Estimated by a model fitted to DFT

HfZrO4 (space group Pc), F on O's site next to interstitial F, an ordered alloy / estimated HSE06 hybrid DFT (remark: shallow levels aren't counted) / (+2/+1) level relative to the valence band maximum 0.55 eV
α-quartz GeO$_{2}$ (space group P3$_{1}$21, No. 152), Sn$_{Ge}$–Na$_{i}$ / ML-HSE06 hybrid DFT / pairing energy (isolated defects minus complex) for Fermi level at the conduction band minimum 1.51 eV